Learned estimates of DFT results for materials that may not exist (not first-principles results)

ML-r²SCAN run on La3Er3Cd2Pt7Au3 in R-3m, No. 166 finished: imaginary part of the interband dielectric function at 0.5 eV = 85
ML-r2SCAN+rVV10 run on Au(001)/MgF2(101) stack (remark: this method failed a lab check) finished: effective work of adhesion min(W_sep, 2γ_metal) = 0.44 J/m2
ML-r²SCAN run on Ca5H2Si2O8 in P2_1/c, No. 14 finished: K = 88 GPa
ML-r²SCAN run on Na2CaCeCl8 in P2/m, No. 10 finished: E_g (r2SCAN, no SOC) = 1.5 eV